Estimated by a model fitted to DFT

* Ni$_{3}$Sn$_{4}$(001) [C2/m] on top of SrZrO$_{3}$(010) [Pnma]: ML-r2SCAN+rVV10 (remark: this method failed a lab check: work of separation) work of separation 1.2 J/m²
* R-3 BaSnF6(10-10) on P-3m1 Er2O2Se(01-11): ML-r2SCAN+rVV10 work of separation 0.61 J/m²
* TbAsO$_{4}$(110) [I4$_{1}$/amd] on top of PtS(110) [P4$_{2}$/mmc]: ML-r2SCAN+rVV10 work of separation 0.66 J/m²
* Pb(001)/pseudobrookite-structured Ta$_{3}$N$_{5}$(011) stack: ML-r2SCAN+rVV10 (remark: this method failed its lab check) work of separation 0.71 J/m²
* Sr$_{2}$Nb$_{5}$O$_{9}$(001) [P4/mmm] on top of ScPd$_{3}$(111) [Pm$\bar{3}$m]: ML-r2SCAN+rVV10 work of separation 1.67 J/m²
* Al(100) [Fm$\bar{3}$m] on top of ZnSiAs$_{2}$(110) [I$\bar{4}$2d]: ML-r2SCAN+rVV10 (remark: this method failed a lab check: work of separation) work of separation 1.15 J/m²
* P4/nmm ThOTe(001) on R-3m CsICl2(11-20): ML-r2SCAN+rVV10 work of separation 0.2 J/m²
* Fm-3m Cu(110) on Pm-3m Sr3SnO(110): ML-r2SCAN+rVV10 work of separation 1.39 J/m²